Rough figures, taken from calculations and perturbed at random

When the N-on-O substitution and one Mg atom in place of a host Hf atom on neighbouring sites in polar orthorhombic HfO2 is calculated with approximate HSE06 (remark: the host may rearrange around Mg_Hf–N_O(0)), the thermodynamic charge transition level (+2/0) from the valence band is 1.95 eV. When the 1NN complex of Sc occupying one Ga site with C occupying one N site in wurtzite GaN is calculated with approximate HSE06, the energy of the 0/-1 transition above the valence band top is 1.31 eV.